Approximate values: calculated results with some random noise added.

For a system consisting of the Ge0.28125Si0.71875–Ge heterointerface, (110) orientation, at the in-plane lattice constant of Si0.5Ge0.5, the approximate HSE06 + spin-orbit coupling band offset CBM(Ge) − CBM(Si0.71875Ge0.28125) is 0.13 eV.
Q: What is the approximate dielectric-dependent hybrid + spin-orbit coupling band offset VBM(β-Al0.75In0.25GaO3) − VBM(β-AlGaO3) for the β-In0.25Al0.75GaO3–β-AlGaO3 heterointerface, (−201) orientation, at the in-plane lattice constant of β-Ga2O3 (remark: this method failed a lab check: barrier for holes)? A: 0.24 eV.
For the band offset VBM(HfPdSn) − VBM(TmNiSb) of cubic HfPdSn (110)/half-Heusler TmNiSb (110) (remark: 4f levels left out), approximate r²SCAN+rVV10 with HSE06 band edges yields 0.26 eV.
Result for potassium hopping between interstitial positions in HfO2 (P2_1/c, monoclinic, singly positive), approximate r2SCAN level, upper limit of the migration energy within the (-1 0 2) plane: 1.99 eV.
Method: approximate HSE06; property: solute segregation energy ΔE_seg referenced to a bulk-like site in Si; structure: the Si0.5Ge0.5/Si(111) heterojunction with Mg on an interfacial Ge or Si site (1.95·10¹⁴ at./cm²) (remark: the alloy is an ordered stand-in); value: about -0.57 eV.
